ML-r²SCAN+U+rVV10 predicts that MgNi4Ti4O12Cl2 [C2/c] has an E of 132 GPa.
ML-r²SCAN predicts that Nd2SrTe4 [C2/m] has an E of 42.5 GPa.